Surrogate-model predictions for real and hypothetical materials (not first-principles results):

We ran ML-DFT-r2SCAN on Hf<sub>6</sub>Ni<sub>16</sub>Sn<sub>7</sub> [Fm-3m, No. 225] and found that its rms Fermi velocity is 2.03 ×10⁵ m/s.